Estimates, from a fitted model

# ML-estimated band gap [electron-volts]; ML-estimated atomic volume [Å³ per atom]; ML-estimated formation enthalpy [eV atom⁻¹]
orthorhombic AlHo$_3$S$_6$ (No. 36), 3.05, 22.2, -2.10
BaGa$_4$Hg$_4$Se$_{12}$Te, 1.86, 27.3, -0.66
Sr3MgTa2O9 (P-3m1), 4.46, 12.83, -3.33
Cu$_3$InSe$_3$, 0.93, 20.7, -0.39
Er2C2O7, 6.40, 11.40, -2.77
Ag$_2$Al$_3$CuSe$_6$, 2.60, 23.2, -0.75
NaSe$_2$Y, 3.23, 25.4, -1.95
NaAl$_{0.25}$B$_{4.75}$PbO$_9$, 3.61, 11.16, -2.46
Ba3LaYO6, 4.47, 18.90, -3.31
Tl1.92K0.08Hg3Te4, 0.94, 31.6, -0.23
Ge$_{0.9}$Sn$_{0.1}$S, 1.51, 21.6, -0.35
BiCuSe0.69S0.31O, 0.86, 17.05, -0.74
I$_2$O$_6$TlY, 3.45, 17.48, -1.38
InAg5Se4 (P21/m), 0.84, 22.5, -0.26
Si$_{0.7}$Sn$_{0.3}$S$_2$, 2.96, 24.1, -0.71
AsPb$_2$Se, 0.05, 27.7, -0.29